1. a-SiO2/a-HfO2 heterostructure with a ternary oxide interlayer of 75 cation% Ge and 25 cation% Ag: ML-DFT-r2SCAN (remark: a learned potential made the glass; this method failed a lab check; the HfO2 is largely crystalline) threshold shift -0.489 V